Machine-learning estimates, not calculations

Hf0.5Zr0.5O2 in hafnia's polar orthorhombic form, with Hf and Zr in alternate (001) planes, K_i defect in the first coordination shell of a single Al atom replacing Hf / ML-HSE06 (remark: shallow levels aren't counted) / +1/0 level, VBM-referenced 0.79 eV
SnO2 in P42/mnm, Bi_int in the +1 charge state, rutile / ML-r2SCAN / migration barrier 0.92 eV
α-quartz SiO2 in P3221, nearest-neighbour configuration of a single O vacancy and Be at a site normally held by Si / surrogate HSE06 / binding energy associated with Be_Si(-1) + v_O(0) → Be_Si–v_O(-1) 2.86 eV
wurtzite GaN, Cu at an interstitial site next to F substituting for N / ML-predicted HSE06 (remark: shallow levels aren't counted) / (+1/-1) level measured from the valence band maximum 3.17 eV
germanium, Ru_Ge with a neighbouring V_Ge [+2] / surrogate r2SCAN / diffusion barrier 1.52 eV
bulk hexagonal BN, Ti at a B site beside substitutional Mn on the B sublattice / ML-predicted HSE06 (remark: shallow levels aren't counted) / transition level above valence band (+1/0) 2.2 eV
zinc-blende InP in F-43m, substitutional cadmium on the indium sublattice beside substitutional aluminum on the indium sublattice / estimated HSE06 / binding energy of the neutral pair 0.01 eV
diamond cubic Si in Fd-3m, nearest-neighbour pair of one Cl atom in an interstitial position and substitutional Pt on the Si site / estimated HSE06 / energy lowering upon pairing, Pt_Si(-1) + Cl_i(+1) → Pt_Si–Cl_i(0) 1.23 eV